Predictions of a model fitted to DFT

We ran ML-r2SCAN on Sr2Zn3In4Sn (space group P-4m2) and found that its permittivity at 633 nm (ε2) is 26.4.